Surrogate-model predictions

{"compound": "bulk 2H-MoS2", "system": "Re_Mo-W_Mo pair", "method": "surrogate HSE06", "binding energy with pair and constituents neutral [eV]": -0.17}
{"compound": "monoclinic HfO2", "space_group": "P21/c", "system": "Co interstitial as a nearest neighbour of a single Sn atom replacing Hf", "method": "surrogate HSE06", "binding energy in the neutral charge state [eV]": 0.31}
{"compound": "ZB InP", "system": "In monovacancy immediately neighbouring B on the In sublattice", "method": "ML-predicted HSE06", "binding energy at E_F = the conduction band's bottom [eV]": 0.05}
{"compound": "rutile SnO2", "system": "Ti_Sn substitutional defect with C substituting for O as its nearest neighbour", "method": "ML-estimated HSE06", "charge-neutral pair binding energy [eV]": 0.48}
{"compound": "crystalline InGaZnO4, with Ga and Zn ordered in rows", "system": "Re_Zn-F_i pair", "method": "ML-HSE06", "binding energy of the neutral pair [eV]": 2.73}
{"compound": "wurtzite GaN", "system": "nearest-neighbour pair of Y occupying one Ga site and substitutional Hf on the Ga site", "method": "ML-predicted HSE06", "Fermi-level-dependent binding energy at the conduction band's bottom [eV]": 0.07}
{"compound": "alpha-quartz SiO2", "system": "Mg on Si's site next to interstitial Cu", "method": "ML-HSE06", "charge-neutral pair binding energy [eV]": 7.02}
{"compound": "α-Al2O3", "system": "Al on O's site next to Sc on Al's site", "method": "ML-estimated HSE06", "binding energy for all-neutral constituents [eV]": 0.76}
{"compound": "β-Ga2O3", "system": "Li_Ga-O_i pair", "method": "ML-estimated HSE06", "binding energy with pair and constituents neutral [eV]": 2.1}
{"compound": "BN", "space_group": "F-43m", "system": "C at a B site next to Cu in place of one B atom", "method": "estimated HSE06", "binding energy (positive if they attract) (C_B(+1) + Cu_B(-2) → C_B–Cu_B(-1)) [eV]": 1.85}
{"compound": "cubic diamond (C)", "system": "complex of a Bi_C substitution and S in place of one C atom", "method": "ML-HSE06", "binding energy (positive if they attract) (between neutral defects) [eV]": 2.62}
{"compound": "4H-SiC", "system": "boron atom occupying a carbon site next to an extra, interstitial beryllium atom", "method": "ML-HSE06", "binding energy with the Fermi level at mid-gap [eV]": 2.05}
{"compound": "ZB GaAs", "system": "Zr on Ga's site next to interstitial Li", "method": "estimated HSE06", "complex binding energy, Zr_Ga(+1) + Li_i(+1) → Zr_Ga–Li_i(+2) [eV]": -0.26}
{"compound": "rock-salt MgO", "system": "chlorine interstitial next to a Mg_i interstitial", "method": "surrogate HSE06", "E_B (neutral) [eV]": 2.67}
{"compound": "c-In2O3", "system": "Ga on In's site next to interstitial Co", "method": "ML-predicted HSE06", "E_B (neutral) [eV]": 0.29}
{"compound": "rutile GeO2", "system": "C_O substitution paired with a beryllium interstitial", "method": "ML-estimated HSE06", "fixed-charge binding energy for C_O(+4) + Be_i(+2) → C_O–Be_i(+6) [eV]": -1.82}
{"compound": "2H-AlN", "system": "Cl replacing a N atom next to O on the N site", "method": "ML-predicted HSE06", "complex binding energy for total charge -1 [eV]": 0.89}
{"compound": "zinc-blende AlAs", "system": "beryllium at an aluminum site next to an extra, interstitial potassium atom", "method": "ML-HSE06", "energy released by the reaction Be_Al(-1) + K_i(+1) → Be_Al–K_i(0) [eV]": 0.54}
{"compound": "bixbyite Sc2O3", "system": "first-neighbour pair formed by substitutional Mg on the Sc site and the As_Sc substitutional defect", "method": "ML-HSE06", "binding energy for As_Sc(+2) + Mg_Sc(-1) → As_Sc–Mg_Sc(+1) [eV]": 0.73}
{"compound": "zinc-blende CdTe", "system": "1NN complex of an interstitial H atom with Zn occupying one Cd site", "method": "ML-HSE06", "complex binding energy for total charge -1 [eV]": 0.12}
{"compound": "zircon-type HfSiO4", "system": "N_O-F_i complex", "method": "ML-estimated HSE06", "binding energy of the pair in charge state +1 [eV]": 2.59}
{"compound": "ceria (CeO2)", "space_group": "Fm-3m", "system": "1NN complex of substitutional Ag on the Ce site with Ta substituting for Ce", "method": "ML-estimated HSE06", "binding energy (positive if they attract) (Ag_Ce(-1) + Ta_Ce(+1) → Ag_Ce–Ta_Ce(0)) [eV]": 0.69}
{"compound": "β-Si3N4", "space_group": "P63/m", "system": "C on Si's site next to Mg on Si's site", "method": "surrogate HSE06", "binding energy, neutral complex from neutral partners [eV]": 1.6}
{"compound": "anatase TiO2", "space_group": "I41/amd", "system": "Mg atom occupying a Ti site beside substitutional C on the O sublattice", "method": "estimated HSE06", "binding energy (positive if they attract) (C_O(-2) + Mg_Ti(-2) → C_O–Mg_Ti(-4)) [eV]": -0.91}